Estimated by a model fitted to DFT

crystal & space group & case & functional & remark & result \\
\hline
3C-SiC & No. 216 & Hf_i migration, q=+2 & ML-estimated HSE & - & migration barrier 1.99 eV \\
Si & - & complex formed by K in an interstitial position and substitutional Ag & ML-predicted HSE & - & binding energy (positive if they attract) (Ag_Si(-1) + K_i(+1) → Ag_Si–K_i(0)) 0.84 eV \\
monoclinic HfO2 & - & complex formed by N in an interstitial position and a substitutional Be impurity at the Hf site & surrogate HSE & - & binding energy (positive if they attract) (Be_Hf(0) + N_i(+3) → Be_Hf–N_i(+3)) 3.23 eV \\
monoclinic Ga2O3 & - & complex formed by Mn in an interstitial position and a substitutional Ti impurity at the Ga site & surrogate HSE & shallow levels aren't counted & transition level below conduction band (+4/+3) 3.09 eV \\
monoclinic ZrO2 & No. 14 & complex formed by a substitutional N impurity at the O site and a substitutional Lu impurity at the Zr site & ML-HSE & - & binding energy (positive if they attract) (between neutral defects) 1.8 eV \\
gallium nitride (GaN) & - & complex formed by a substitutional La impurity at the Ga site and a substitutional I impurity at the N site & ML-HSE & - & binding energy (positive if they attract) (I_N(+2) + La_Ga(0) → I_N–La_Ga(+2)) 0.29 eV \\
cubic BAs & - & complex formed by a substitutional Cl impurity at the As site and a substitutional Al impurity at the B site & estimated HSE & - & binding energy (positive if they attract) (Fermi level at the conduction band's bottom) 0.82 eV \\
aluminum nitride (AlN) & - & Ta_i migration, q=+5 & estimated HSE & - & migration barrier 2.15 eV \\